Estimated by a model fitted to DFT

Be(0001) on NiSi(011) (MnP structure) by ML-estimated r2SCAN+rVV10 (remark: this method has passed no lab check, and failed one on pairs that react) => work of separation 2.72 J/m²
tetragonal ZnGa2Te4(001) with a cubic LiBr(100) overlayer by ML-estimated r2SCAN+rVV10 => work of separation 0.27 J/m²
cubic Ba2MgWO6(100) with a fcc Cu(100) overlayer by ML-estimated r2SCAN+rVV10 (remark: this method failed a lab check: work of separation) => work of separation 1.23 J/m²
bcc Nb(110) with a cubic Fe(111) overlayer by ML-estimated r2SCAN+rVV10 => work of separation 4.62 J/m²
β-Mg2Si(111) with a hexagonal LaGa2(0001) overlayer by ML-estimated r2SCAN+rVV10 (remark: this method failed a lab check: work of separation) => work of separation 1.78 J/m²
P6/mmm LaGa2(0001) on Pnma Pt3Ge2(001) by ML-estimated r2SCAN+rVV10 => work of separation 2.77 J/m²
trigonal Ta2C(01-11) with a cubic ScAl3(110) overlayer by ML-estimated r2SCAN+rVV10 => work of separation 3.37 J/m²
bcc Cr(100) with an orthorhombic V3B4(001) overlayer by ML-estimated r2SCAN+rVV10 => work of separation 6.55 J/m²
trigonal Co2AlSi2(11-20) with a tetragonal V8N(100) overlayer by ML-estimated r2SCAN+rVV10 => work of separation 4.58 J/m²
marcasite-type CuSe2(101) with a tetragonal PdHg(101) overlayer by ML-estimated r2SCAN+rVV10 => work of separation 0.99 J/m²
rhombohedral YI3(0001) with a bcc K(111) overlayer by ML-estimated r2SCAN+rVV10 (remark: this method failed a lab check: work of separation) => work of separation 0.3 J/m²
Im-3m Fe(110) on P63mc MoN(10-11) by ML-estimated r2SCAN+rVV10 => work of separation 3.8 J/m²
hexagonal Pd2Si(10-10) with a fluorite-type PrH2(110) overlayer by ML-estimated r2SCAN+rVV10 => work of separation 2.31 J/m²
monoclinic HfSe3(001) with a rock-salt KF(100) overlayer by ML-estimated r2SCAN+rVV10 => work of separation 0.24 J/m²
wolframite-type MgWO4(010)/CuAu(101) interface by ML-estimated r2SCAN+rVV10 (remark: this method failed a lab check: a work of adhesion's change between two substrates) => work of separation 0.64 J/m²
Pnma Co2Si(101) on P63mc InN(10-10) by ML-estimated r2SCAN+rVV10 (remark: this method failed a lab check: work of separation) => work of separation 2.74 J/m²
Fm-3m Co2MnAl(100) on I4/mmm Ca2ZnN2(001) by ML-estimated r2SCAN+rVV10 (remark: this method failed a lab check: work of separation) => work of separation 2 J/m²
Cmc21 MoP2(111) on Fdd2 Au2O3(100) by ML-estimated r2SCAN+rVV10 (remark: this method failed a lab check: work of separation) => work of separation 2.68 J/m²
orthorhombic Cr3C2(101) with a perovskite Ti3AlN(110) overlayer by ML-estimated r2SCAN+rVV10 => work of separation 6.05 J/m²
hexagonal Hf(10-11) with a WC-type ZrTe(11-20) overlayer by ML-estimated r2SCAN+rVV10 => work of separation 2.53 J/m²
cubic LiBr(100) with a rhombohedral RbLaSe2(0001) overlayer by ML-estimated r2SCAN+rVV10 => work of separation 0.17 J/m²
tetragonal Ba2ZrO4(001) with an orthorhombic GaO2H(100) overlayer by ML-estimated r2SCAN+rVV10 => work of separation 0.92 J/m²
hexagonal CdSe(10-10) with a hexagonal Ru(10-11) overlayer by ML-estimated r2SCAN+rVV10 (remark: this method failed a lab check: work of separation) => work of separation 1.81 J/m²
B2 TbMg(110) with a hexagonal Sc5Si3(0001) overlayer by ML-estimated r2SCAN+rVV10 => work of separation 1.84 J/m²
I4/mmm SnF4(001) on Amm2 BaTiO3(100) by ML-estimated r2SCAN+rVV10 => work of separation 0.67 J/m²
trigonal SrMg2Bi2(10-11) with a tetragonal Pd4Se(110) overlayer by ML-estimated r2SCAN+rVV10 (remark: this method failed a lab check: work of separation) => work of separation 2.11 J/m²
tetragonal CaMoO4(112) with a rhombohedral Sb(0001) overlayer by ML-estimated r2SCAN+rVV10 (remark: this method failed a lab check: work of separation) => work of separation 0.35 J/m²
cubic SrPd2(100) with a body-centered tetragonal In(101) overlayer by ML-estimated r2SCAN+rVV10 => work of separation 2.22 J/m²
cubic ZrO2(111) with an orthorhombic NiSi(111) overlayer by ML-estimated r2SCAN+rVV10 (remark: this method failed a lab check: work of separation) => work of separation 1.5 J/m²
AuCu3-type TmIn3(110) with a TaN(10-10) [P-6m2] overlayer by ML-estimated r2SCAN+rVV10 => work of separation 1.83 J/m²
Pm-3m SrMg(110) on Fm-3m Pt(111) by ML-estimated r2SCAN+rVV10 => work of separation 3.52 J/m²
cubic Ge(110) with a tetragonal TiAl(110) overlayer by ML-estimated r2SCAN+rVV10 (remark: this method failed a lab check: work of separation) => work of separation 2.5 J/m²